Surrogate-model predictions:

ML-r2SCAN meta-GGA predicts that the (100) surface of CaZn2WN4 (Pbca) (from the bulk band edges) has an ionization energy of 4.7 eV.
ML-r2SCAN meta-GGA predicts that Sr8Pd5Au (Pmm2, no. 25) has a plasma frequency ωp of 2.5 eV.
ML-r2SCAN with HSE06 band edges predicts that a Cu atom occupying a Si lattice site in pectolite (NaCa2Si3O8(OH)) (Δμ at the growth limit of lowest defect ΔHf) (remark: further charges may be stable) has a ΔHf (EF = E_VBM + Eg/2) of 1.6 eV.
ML-r2SCAN meta-GGA gives AgO (P4_2/mnm, no. 136) a G-modulus of 13 GPa.
ML-r2SCAN, quasi-harmonic to first order predicts that GeGa2 (R-3m, no. 166) has a mean linear thermal expansion coefficient at room temperature from r2SCAN of 10 ppm/K.
ML-r2SCAN meta-GGA gives amorphous IGZO (In:Zn:Ga = 47:36:17) (remark: a learned potential made the glass) a low-frequency dielectric constant of 14.
an ML model of the study of a defect (r2SCAN+rVV10, against HSE06's band edges) gives interstitial F in Hg2CdTe2Se (Cmc21) (remark: further charges may be stable) a ΔEf of the defect at midgap under optimal growth conditions for its formation of 0.8 eV.
ML-r2SCAN with HSE06 band edges gives a missing S atom in Sn3S4 (C2/m, no. 12) (Δμ at the growth limit of lowest defect ΔHf) (remark: further charges may be stable) a ΔHf (EF = E_VBM + Eg/2) of 0.9 eV.
ML-r2SCAN meta-GGA predicts that Ca2Pd5Ge4 (Pm-3m, no. 221) has an estimated VBM–CBM gap of 0.0 eV.
ML-r2SCAN meta-GGA gives Mo2AlSi (P4mm) an E_f of -0.3 eV per atom.
ML-r2SCAN meta-GGA gives BaGe on a SiGe(110) substrate an interfacial energy per unit area (γ_int) of 0.5 J m-2.
ML-r2SCAN meta-GGA predicts that a (010)-oriented surface of V3Ni7 (C2/m, no. 12) has a work function Φ of 4.6 eV.